Surrogate-model predictions

compound & symmetry & system & functional & E$_{bind}$ (positive means attraction) for ($\mathrm{Mg_{La}}$-$\mathrm{Nb_{La}}$)$^{+1}$ from $\mathrm{Mg_{La}}^{-1}$ + $\mathrm{Nb_{La}}^{+2}$ [eV] \\
\hline
rhombohedral LaAlO3 & R-3c & Mg on La's site next to Nb on La's site & ML-HSE06 hybrid DFT & 0.52 \\